Surrogate-model predictions

film of tetragonal Sn(101) on cubic CaO(100) / ML-r²SCAN+rVV10 (remark: this method failed a lab check: work of separation) / work per unit area to separate the interface into two free surfaces: 0.6 J/m^2
Rh(001) on top of Mo₂N(001) / ML-r²SCAN+rVV10 (remark: this method has passed no lab check, and failed one on pairs that react) / reversible work per unit area to separate the interface into two free surfaces: 4.34 J/m^2